ML-r2SCAN+rVV10 with HSE06 band edges predicts that P-4m2 Si3Ge(112) [diamond structure (110)] on Fm-3m CaS(100) has a VBO (Si<sub>3</sub>Ge relative to CaS) of 2.13 eV.

ML-r2SCAN+rVV10 with HSE06 band edges predicts that CaGe<sub>2</sub>O<sub>5</sub> (10-1) [P-1] on an aluminum nitride (10-10) [P6<sub>3</sub>mc] substrate has a VBO (CaGe<sub>2</sub>O<sub>5</sub> relative to AlN) of -1.14 eV.

ML-r2SCAN+rVV10 with HSE06 band edges predicts that P-4m2 CdZnTe2(001) [zincblende (100)] on C2/c SrGeO3(10-1), fit 2 has a VBO (CdZnTe<sub>2</sub> relative to SrGeO<sub>3</sub>) of 3.54 eV.

ML-r2SCAN+rVV10 with HSE06 band edges gives cadmium oxide (100) [Fm-3m] on a boron arsenide (100) [F-43m] substrate a VBO (CdO relative to BAs) of -1.86 eV.

ML-r2SCAN+rVV10 with HSE06 band edges predicts that silicon nitride (10-10) [P31c] on a thulium oxyiodide (001) [P4/nmm] substrate (remark: 4f levels left out) has a VBO (Si<sub>3</sub>N<sub>4</sub> relative to TmOI) of 0.51 eV.

ML-r2SCAN+rVV10 with HSE06 band edges gives lithium hexafluorozirconate (10-10) [P-31m] on a strontium nitride bromide (0001) [R-3m] substrate a VBO (Li<sub>2</sub>ZrF<sub>6</sub> relative to Sr<sub>2</sub>NBr) of -4.97 eV.

ML-r2SCAN+rVV10 with HSE06 band edges gives yttrium niobate (22-1) [C2/c] on a copper niobium sulfide (100) [P-43m] substrate a VBO (YNbO<sub>4</sub> relative to Cu<sub>3</sub>NbS<sub>4</sub>) of -2.36 eV.

ML-r2SCAN+rVV10 with HSE06 band edges predicts that SrMg<sub>2</sub>As<sub>2</sub> (10-11) [P-3m1] on a copper aluminum ditelluride (110) [I-42d] substrate, lattice match 2 has a VBO (SrMg<sub>2</sub>As<sub>2</sub> relative to CuAlTe<sub>2</sub>) of 0.06 eV.